Estimates from a network trained on simulations for known or invented materials (not simulated directly)

Task: estimate the ML model of the study of a defect (r2SCAN, against HSE06's band edges) result for the $\mathrm{H_{i}}$ defect in Ag$_2$BeSiS$_4$ in I$\bar{4}$, No. 82 (remark: further charges may be stable).
Answer: ΔE$_f$ of the defect at midgap under optimal growth conditions for its formation 1.98 eV

Task: estimate the ML-r2SCAN+rVV10, from the Fermi surface result for Zn2In2Ge3 in Fdd2.
Answer: average plasma frequency 4.30 eV

Task: estimate the ML-r2SCAN+rVV10 result for cubic InP(110) grown on tetragonal BaWO$_4$(112) (remark: this method failed a lab check).
Answer: ideal work of separation (W$_{sep}$) 0.70 J/m2

Q: What does ML-r2SCAN+rVV10 with HSE06 band edges give for Bi$_2$Se$_3$ monolayer supported on Sc(0001) (remark: this method failed a lab check)?
A: The electron injection barrier is -0.56 eV.

Task: estimate the ML-r2SCAN result for W with Hf in solid solution (550 K).
Answer: grain boundary segregation free energy -0.66 eV

Task: estimate the ML-r2SCAN result for Hf3WN6 in Cmc21 (remark: without LO-TO splitting).
Answer: highest Γ-point phonon frequency 901 cm⁻¹

Task: estimate the ML-r2SCAN+U result for Ti$_4$TcW$_3$O$_{16}$ in Cm, No. 8.
Answer: estimated VBM–CBM gap 0.74 eV

Task: estimate the ML-r2SCAN+rVV10 result for hexagonal Ti$_2$InN(0001) grown on pyrite-type RuTe$_2$(110) (remark: this method failed a lab check).
Answer: ideal work of separation (W$_{sep}$) 3.38 J/m2

Q: What does ML-r2SCAN with HSE06 band edges give for a GdB$_6$ contact to Si(110) (remark: this method failed a lab check; 4f levels left out)?
A: The electron injection barrier is 0.41 eV.

Task: estimate the ML model of a dielectric-dependent hybrid+SOC result for the PbSnO$_3$/Sr$_{0.5}$Ca$_{0.5}$Hf$_{0.25}$Sn$_{0.75}$O$_3$ heterojunction, strained to LaGa$_{0.25}$In$_{0.75}$O$_3$ (001) (remark: this method failed a lab check).
Answer: band offset CBM(Sr$_{0.5}$Ca$_{0.5}$Hf$_{0.25}$Sn$_{0.75}$O$_3$) − CBM(PbSnO$_3$) 1.06 eV

Q: What does ML-r2SCAN+rVV10 give for the (110) surface of Ca2CuSb2 in Cmc21?
A: The electron work function is 3.84 eV.

Q: What does ML-r2SCAN give for the (10-11) surface of ZnSe in P3221?
A: The E$_{vac}$ − E$_{VBM}$ is 5.91 eV.

Q: What does ML-HSE06 give for Li$_2$Mg$_2$SiTe in R$\bar{3}$m, No. 166?
A: The estimated VBM–CBM gap is 1.15 eV.

Task: estimate the ML-HSE06 result for K$_7$LaY$_2$P$_2$S$_{16}$ in P4bm, No. 100.
Answer: estimated VBM–CBM gap 2.98 eV

Task: estimate the ML-r2SCAN with HSE06 band edges result for the $\mathrm{Al_{Si}}$ defect in Ca$_2$Si in Pnma, No. 62 (at the allowed chemical potentials that minimize its formation energy) (remark: further charges may be stable).
Answer: defect formation energy at mid-gap 0.47 eV

Q: What does an ML model of a dielectric-dependent hybrid+SOC give for the KTaO$_3$/KTa$_{0.5}$Sb$_{0.5}$O$_3$ heterojunction, strained to SrTiO$_3$ (001) (remark: this method failed a lab check)?
A: The band offset CBM(KTa$_{0.5}$Sb$_{0.5}$O$_3$) − CBM(KTaO$_3$) is 1.26 eV.

Task: estimate the ML-r2SCAN result for amorphous Fe57Co28Y15 (remark: a learned potential made the glass; the modulus is about 15% above a fully relaxed glass's).
Answer: modulus of elasticity in tension 106 GPa

Task: estimate the ML-r2SCAN result for the Lu$_3$ScO$_6$ (010) surface in C2/m, No. 12.
Answer: E$_{vac}$ − E$_{VBM}$ 4.88 eV

Task: estimate the ML-r2SCAN+rVV10 result for arsenene monolayer supported on Zn(10$\bar{1}$0).
Answer: work per unit area to rigidly separate the interface 0.41 J/m2

Task: estimate the ML-r2SCAN+rVV10 result for amorphous (SnO$_2$)$_{0.639}$(Bi$_2$O$_3$)$_{0.313}$(Al$_2$O$_3$)$_{0.048}$ (remark: a learned potential made the glass).
Answer: formation energy per atom -1.71 eV/atom

Q: What does ML-RPBE give for the HfV$_3$Te$_4$ (101) surface in C2/m, No. 12?
A: The H adsorption energy (RPBE) is -0.03 eV.

Task: estimate the ML-r2SCAN with HSE06 band edges result for Na on GaN(000-1) (remark: this method failed a lab check).
Answer: electron injection barrier 2.33 eV

Q: What does ML-r2SCAN+rVV10 with HSE06 band edges give for a film of Pt(111) on MgO(001)?
A: The electron injection barrier is 4.45 eV.

Task: estimate the ML-r2SCAN result for the TaZn$_2$Sn (331) surface in Fm$\bar{3}$m, No. 225.
Answer: electron work function 4.44 eV

Task: estimate the ML-r2SCAN+rVV10 result for R-3m RbTbS2(0001) on R-3m RbHoSe2(0001), fit 2 (remark: this method failed a lab check).
Answer: ideal work of separation (W$_{sep}$) 1.19 J/m2

Q: What does ML-HSE06 give for Ca5Si4PPt11 in Amm2?
A: The estimated VBM–CBM gap is 0.00 eV.

Task: estimate the ML model of a learned potential result for amorphous S60Y30Si10 oxide.
Answer: volumetric mass density 3.39 g/cm3

Task: estimate the ML-r2SCAN result for amorphous Ti62Bi19Pb19 oxide (remark: a learned potential made the glass).
Answer: ε$_s$ 29.8

Q: What does ML-r2SCAN give for a MnCoSi contact to AlGaN$_2$(10$\bar{1}$0)?
A: The interface energy is 3.27 J/m2.

Task: estimate the ML-r2SCAN+rVV10 result for the (001) surface of MgGe4Se5 in I4/m.
Answer: E$_{vac}$ − E$_{VBM}$ 4.62 eV

Task: estimate the ML-r2SCAN result for CsNdCdTe$_3$ in Cmcm, No. 63 (temperature: 300).
Answer: isotopically pure average lattice thermal conductivity at room temperature (r2SCAN, BTE) 0.77 W/m·K

Task: estimate the ML-r2SCAN+rVV10 with HSE06 band edges result for the hexagonal BN(0001)/sulvanite-type Cu$_3$VSe$_4$(100) interface.
Answer: band offset VBM(BN) − VBM(Cu$_3$VSe$_4$) -2.06 eV